Task: estimate the ML-r2SCANh result for KPrCdTe3 (Cmcm) (remark: without LO-TO splitting).
Answer: highest phonon wavenumber at q = 0 (without LO–TO splitting) 165 cm-1

Q: What does ML-r2SCAN+rVV10 with HSE06 band edges give for the I4_1/a ZrGeO4 (001)/I-42d CuGaSe2 (110) interface?
A: The valence band discontinuity ΔEv (positive if higher in ZrGeO4) is -3.52 eV.

Q: What does ML-r2SCAN+rVV10 give for Sr2MgSnSe5 (Cmc2_1, No. 36)?
A: The electron effective mass is 0.239 m₀.

Task: estimate the ML-r2SCAN+U result for manganese(III) hydrogen pyrophosphate (MnHP2O7) (P2_1/c, No. 14).
Answer: bulk modulus B0 56 GPa

Task: estimate the ML-r2SCAN+rVV10 result for C12H13N3O6 (P21).
Answer: effective hole mass 10.7 m₀

Q: What does ML-r2SCAN+rVV10 give for Pbca PdS2 (001) on a P-1 HfZrO4 (001) [baddeleyite (001)] substrate (remark: this method failed a lab check)?
A: The ideal work of separation (W_sep) is 0.57 J/m2.

Q: What does ML-r2SCAN+rVV10 give for La6PdBr8 (3-2-12) (R-3, No. 148)?
A: The work function is 3.05 eV.

Task: estimate the ML-r²SCAN result for LaCu2 on ZnTe(001).
Answer: interfacial energy γ -1.13 J/m2